Surrogate-model predictions

## low quartz (SiO₂), nearest-neighbor Zn_{Si}–Zr_{Si} pair
ML-estimated HSE results
remark: shallow levels aren't counted
transition level above valence band (-1/-2): 3.1 eV

## anatase TiO₂ (I4₁/amd), nearest-neighbor Cl_{O}–Cu_{Ti} pair
ML-predicted HSE results
remark: shallow levels aren't counted
transition level above valence band (0/-1): 1.78 eV